# Values estimated by a neural network for possibly hypothetical materials (not simulated directly)

1. orthorhombic intermetallic Li2MnAl [#25]: ML-r2SCAN meta-GGA imaginary part of the dielectric constant due to interband transitions at 1.5 eV 20.2